Estimated by a model fitted to DFT

Q: What does ML-DFT-HSE06 give for a Fe–Nb defect pair (FeSi–NbSi) in low quartz (O2Si) (remark: shallow levels aren't counted)?
A: The E_CBM - E(1+/0) is 6.47 eV.

Task: estimate the estimated DFT-HSE06 result for P on Zn's site next to Sn on Zn's site in wurtzite ZnO (P63mc) (remark: shallow levels aren't counted).
Answer: E(5+/3+) - E_VBM 0.91 eV

Q: What does surrogate DFT-HSE06 give for K on C's site next to interstitial Ni in 4H-SiC (P63mc)?
A: The binding energy of the complex (neutral defects, > 0 is attractive) is 1.75 eV.

Q: What does surrogate DFT-HSE06 give for a S–Si defect pair (SSe–SiW) in 2H-Se2W?
A: The binding energy of the complex (Fermi energy at the valence band edge, > 0 is attractive) is 0.02 eV.

Task: estimate the ML-predicted DFT-HSE06 result for a Ga–C defect pair (Ga_As–C_i) in zinc-blende AsGa (F-43m, no. 216).
Answer: binding energy of the complex (Ga_As^{0} + C_i^{0} → (Ga_As–C_i)^{0}, > 0 is attractive) 1.87 eV

Task: estimate the estimated DFT-HSE06 result for an In–N defect pair (InHf–NO) in polar orthorhombic HfO2 (Pca21, no. 29).
Answer: binding energy of the complex (In_Hf^{1-} + N_O^{1-} → (In_Hf–N_O)^{2-}, > 0 is attractive) -0.18 eV

Task: estimate the surrogate DFT-HSE06 result for an As–W defect pair (AsO–WAl) in alpha-Al2O3.
Answer: binding energy of the complex (Fermi energy at the conduction band edge, > 0 is attractive) 0.22 eV

Q: What does surrogate DFT-HSE06 give for F on Si's site next to Na on Si's site in diamond cubic Si (Fd-3m)?
A: The binding energy of the complex (neutral defects, > 0 is attractive) is 3.28 eV.

Task: estimate the surrogate DFT-HSE06 result for an Al–W defect pair (AlZr–WZr) in baddeleyite (O2Zr).
Answer: binding energy of the complex (neutral defects, > 0 is attractive) 3 eV

Task: estimate the ML-estimated DFT-r2SCAN result for Cr migration by the interstitial mechanism in YOF (R-3m) (rhombohedral, charge 0).
Answer: migration barrier 1.83 eV

Task: estimate the ML-DFT-HSE06 result for Te on N's site next to interstitial N in wurtzite GaN (P63mc) (remark: shallow levels aren't counted).
Answer: E(4+/2+) - E_VBM 0.43 eV

Task: estimate the ML-predicted DFT-HSE06 result for a B–Ga defect pair (BC–GaC) in diamond (C).
Answer: binding energy of the complex (B_C^{1-} + Ga_C^{0} → (B_C–Ga_C)^{1-}, > 0 is attractive) 0.31 eV

Q: What does ML-DFT-HSE06 give for a Ta–Te defect pair (TaZr–TeO) in HfO4Zr (Pc, no. 7) (chemically ordered alloy)?
A: The binding energy of the complex (Ta_Zr^{1+} + Te_O^{0} → (Ta_Zr–Te_O)^{1+}, > 0 is attractive) is 0.44 eV.

Q: What does ML-DFT-r2SCAN give for vacancy-mediated Pd diffusion on the Si sublattice in orthorhombic NiSi?
A: The migration barrier is 1.73 eV.

Task: estimate the surrogate DFT-HSE06 result for a Ga–Mn defect pair (GaAl–MnAl) in wurtzite AlN (remark: shallow levels aren't counted).
Answer: E(0/1-) - E_VBM 2.35 eV

Task: estimate the surrogate DFT-r2SCAN result for vacancy-mediated Ni diffusion on the Zn sublattice in zinc-blende SeZn (1- charge state).
Answer: migration barrier 1.34 eV